Approximate values from a learned model for possibly hypothetical materials.

ML-r2SCAN+rVV10 run on bilayer YSbS4 (remark: this method failed a lab check) finished: reversible work of separation per unit interface area = 0.249 J m-2
ML-r2SCAN+rVV10 run on bilayer TaNbSe4 (remark: this method failed a lab check) finished: reversible work of separation per unit interface area = 0.367 J m-2
ML-r2SCAN+rVV10 run on stack of two AgC2S2O6F6 monolayers (remark: this method failed a lab check) finished: reversible work of separation per unit interface area = 0.157 J m-2
ML-r2SCAN+rVV10 run on stack of two InTeI monolayers (remark: this method failed a lab check) finished: reversible work of separation per unit interface area = 0.197 J m-2